Estimated by a model fitted to DFT

- Yb(110) [Fm-3m] on a NbRuSb(110) [F-43m] substrate: estimated r2SCAN+rVV10 (remark: this method failed a lab check: work of separation) work of separation 2.47 J/m²
- YSi2(001) [I4_1/amd] on a NaYS2(0001) [R-3m] substrate: estimated r2SCAN+rVV10 (remark: this method failed a lab check: work of separation) work of separation 0.4 J/m²
- LaZn5(0001) [P6/mmm] on a LaGaO3(110) [Pnma] substrate: estimated r2SCAN+rVV10 (remark: this method failed a lab check: work of separation) work of separation 1.31 J/m²
- Os(0001) on Ta3N5(110) (pseudobrookite structure): estimated r2SCAN+rVV10 (remark: this method failed its lab check) work of separation 2.18 J/m²
- GdSb(100) [Fm-3m] on a VP(10-10) [P6_3/mmc] substrate: estimated r2SCAN+rVV10 work of separation 1.76 J/m²
- W2C(010) [Pbcn] on a MgH2(110) [P4_2/mnm] substrate: estimated r2SCAN+rVV10 (remark: this method failed a lab check: work of separation) work of separation 2.55 J/m²
- Tl(0001)/Ta3N5(110): estimated r2SCAN+rVV10 (remark: this method failed its lab check) work of separation 0.83 J/m²
- Fm-3m Rh(100) on F-43m ZnTe(100): estimated r2SCAN+rVV10 (remark: this method failed a lab check: work of separation) work of separation 2.62 J/m²
- Fe(110) on SrO-ended SrTiO3(001) (cubic perovskite structure): estimated r2SCAN+rVV10 (remark: this method failed a lab check: a work of adhesion's change between two substrates) work of separation 1 J/m²
- Pm-3m NbIr3(100) on Pm-3m ScPd3(110): estimated r2SCAN+rVV10 work of separation 4.2 J/m²
- Ir(111) [Fm-3m] on a BiOCl(001) [P4/nmm] substrate: estimated r2SCAN+rVV10 (remark: this method failed a lab check: work of separation) work of separation 0.48 J/m²
- TaAs(001) [I4_1md] on a PdSi(111) [Pnma] substrate: estimated r2SCAN+rVV10 work of separation 4.22 J/m²
- Pr2O2Te(101) [I4/mmm] on a CoO(100) [Fm-3m] substrate: estimated r2SCAN+rVV10 work of separation 0.87 J/m²
- Fm-3m ZrN(100) on P63/mmc MnSb(10-10): estimated r2SCAN+rVV10 work of separation 1.05 J/m²
- Im-3m Mo(100) on F-43m InP(110): estimated r2SCAN+rVV10 (remark: this method failed a lab check: work of separation) work of separation 3.31 J/m²
- Al(111) [Fm-3m] on a Cs2TeBr6(111) [Fm-3m] substrate: estimated r2SCAN+rVV10 (remark: this method failed a lab check: work of separation) work of separation 0.44 J/m²
- I4/mcm Cr5B3(101) on R-3c CaCO3(10-14): estimated r2SCAN+rVV10 (remark: this method failed a lab check: work of separation) work of separation 1.23 J/m²
- NbAu2(10-10) [P6/mmm] on a GdAlO3(110) [Pnma] substrate: estimated r2SCAN+rVV10 (remark: this method failed a lab check: work of separation) work of separation 2.58 J/m²
- Pmmn Cu3Al(100) on Pm-3m FeRh(110): estimated r2SCAN+rVV10 work of separation 3.65 J/m²
- YScO3(001) [Pnma] on a Sm2O2Se(01-11) [P-3m1] substrate: estimated r2SCAN+rVV10 work of separation 1.35 J/m²
- I4/mmm NbPd3(001) on P-6m2 GaSe(0001): estimated r2SCAN+rVV10 (remark: this method failed a lab check: work of separation) work of separation 0.99 J/m²
- Sr2Nb5O9(001) [P4/mmm] on a ZnGeAs2(100) [I-42d] substrate: estimated r2SCAN+rVV10 (remark: this method failed a lab check: work of separation) work of separation 1.35 J/m²
- Ta5Ge3(101) [I4/mcm] on a VH2(111) [Fm-3m] substrate: estimated r2SCAN+rVV10 work of separation 2.95 J/m²
- Pm-3m VTc(100) on I-4 ZnIn2Te4(100): estimated r2SCAN+rVV10 (remark: this method failed a lab check: work of separation) work of separation 2.47 J/m²
- K3OI(110) [Pm-3m] on a MgH2(100) [P4_2/mnm] substrate: estimated r2SCAN+rVV10 work of separation 0.26 J/m²
- I4/mmm Y2BiO2(103) on R-3m CuGaO2(01-12): estimated r2SCAN+rVV10 (remark: this method failed a lab check: work of separation) work of separation 1.06 J/m²
- Fm-3m Al(111) on I4/mmm Pa(110): estimated r2SCAN+rVV10 work of separation 2.66 J/m²
- LaGa2(10-12) [P6/mmm] on a PbSe(100) [Fm-3m] substrate: estimated r2SCAN+rVV10 (remark: this method failed a lab check: work of separation) work of separation 1.53 J/m²
- Ag(001)/NbB(010): estimated r2SCAN+rVV10 (remark: this method has passed no lab check, and failed one on pairs that react) work of separation 2.76 J/m²
- Fm-3m PbTe(110) on Cmc21 HfGeTe4(010): estimated r2SCAN+rVV10 work of separation 0.27 J/m²
- AlP(110) [F-43m] on a GaN(110) [F-43m] substrate: estimated r2SCAN+rVV10 work of separation 2.03 J/m²
- ScPt3(110) [Pm-3m] on a MoN(10-10) [P6_3mc] substrate: estimated r2SCAN+rVV10 work of separation 3.58 J/m²